Approximate values from a learned model (not calculations)

ML-r2SCAN meta-GGA run on melt-quenched amorphous Si₁₇.₉Bi₁₁.₅Ba₆.₁Mg₂.₇O₆₁.₈ (remark: a learned potential made the glass) finished: static relative permittivity ε_r = 12
ML-r2SCAN meta-GGA run on amorphous Si80Mg20 oxynitride with 34% N (remark: a learned potential made the glass) finished: static relative permittivity ε_r = 6.8
ML-r2SCAN meta-GGA run on melt-quenched amorphous germanium-arsenic-antimony-selenium (9 at.% Ge, 13 at.% As, 7 at.% Sb and 71 at.% Se) (remark: a learned potential made the glass) finished: static relative permittivity ε_r = 11
ML-r2SCAN meta-GGA run on melt-quenched amorphous gallium-tin-selenium (36 at.% Ga, 24 at.% Sn and 40 at.% Se) (remark: a learned potential made the glass) finished: static relative permittivity ε_r = 22